Estimated by a model fitted to DFT

P4/nmm LaCuOS(102) on Fm-3m KH(110) by ML-estimated r2SCAN+rVV10 -> work of separation per unit area 0.72 J/m^2
rhombohedral Sb (0001) with a cubic LaNi2 (100) overlayer by ML-estimated r2SCAN+rVV10 -> work of separation per unit area 1.77 J/m^2
cubic ZnSe (111)B with a cubic SrF2 (111) overlayer by ML-estimated r2SCAN+rVV10 -> work of separation per unit area 0.54 J/m^2
tetragonal RuIn3 (001) with a rhombohedral B (01-12) overlayer by ML-estimated r2SCAN+rVV10 -> work of separation per unit area 2.81 J/m^2
cubic NiMnSb (100) with a tetragonal Ti5Te4 (110) overlayer by ML-estimated r2SCAN+rVV10 -> work of separation per unit area 1.59 J/m^2
cubic Ir (111) with a L12 TmIn3 (100) overlayer by ML-estimated r2SCAN+rVV10 -> work of separation per unit area 3.85 J/m^2
Th3P4-type Th3Sb4 (110) with a cubic PbTe (110) overlayer by ML-estimated r2SCAN+rVV10 -> work of separation per unit area 0.94 J/m^2
orthorhombic YGe3 (001) with a NaCl-type InTe (111) overlayer by ML-estimated r2SCAN+rVV10 -> work of separation per unit area 1.03 J/m^2